Properties predicted by machine learning for real and hypothetical materials.

Within ML-r²SCAN with HSE06's shift, Ge–As–Se glass (22 at.% Ge, 21 at.% As and 57 at.% Se) (remark: a learned potential made the glass; this method failed a lab check) is found to have a predicted Tauc-plot optical bandgap of 1.50 eV. Within ML-r²SCAN with HSE06's shift, zirconium germanium barium oxide glass (Ge/(Zr+Ge+Ba) = 0.4, Ba/(Zr+Ge+Ba) = 0.16) (remark: a learned potential made the glass; this method failed a lab check) is found to have a predicted Tauc-plot optical bandgap of 5.24 eV. amorphous Si29Ta7Te64 was studied in ML-r²SCAN with HSE06's shift (remark: a learned potential made the glass; this method failed a lab check), where its predicted Tauc-plot optical bandgap equals 1.11 eV. Within ML-r²SCAN with HSE06's shift, amorphous Hf62Ti33Zr5 oxide (remark: a learned potential made the glass; this method failed a lab check) is found to have a predicted Tauc-plot optical bandgap of 4.29 eV. Ge–Te–Se glass (18 at.% Ge, 30 at.% Te and 52 at.% Se) was studied in ML-r²SCAN with HSE06's shift (remark: a learned potential made the glass; this method failed a lab check), where its predicted Tauc-plot optical bandgap equals 1.13 eV. calcium silicon boron oxide glass (Si/(Ca+Si+B) = 0.31, B/(Ca+Si+B) = 0.3) was studied in ML-r²SCAN with HSE06's shift (remark: a learned potential made the glass; this method failed a lab check), where its predicted Tauc-plot optical bandgap equals 6.58 eV. Within ML-r²SCAN with HSE06's shift, hafnium lanthanum yttrium oxide glass (La/(Hf+La+Y) = 0.44, Y/(Hf+La+Y) = 0.09) (remark: a learned potential made the glass; this method failed a lab check) is found to have a predicted Tauc-plot optical bandgap of 5.40 eV. Within ML-r²SCAN with HSE06's shift, Nb–Sb–Se glass (17 at.% Nb, 4 at.% Sb and 79 at.% Se) (remark: a learned potential made the glass; this method failed a lab check) is found to have a predicted Tauc-plot optical bandgap of 1.36 eV.